# Values estimated by a neural network for known or invented materials (not calculations)

Q: What does ML-r²SCAN give for NaCr₃Si₃ (sodium chromium silicide) in Imma, orthorhombic?
A: The ε″ (interband, 1.25 eV) is 18.7.

Task: estimate the ML-r²SCAN result for MnAlP in Pnma.
Answer: unscreened Drude plasma energy 2.48 eV

Q: What does ML-r²SCAN give for Ba₃Cu₄Si₄ (barium copper silicide) in P1̄, triclinic?
A: The real part of the dielectric constant at a wavelength of 633 nm is 0.3.

Q: What does ML-r2SCAN+rVV10 give for SrCa₅S₆ (strontium calcium sulfide) in C2/m, monoclinic (T = 300 K)?
A: The polycrystalline lattice thermal conductivity (100 nm grain size) is 6.2 W/m-K.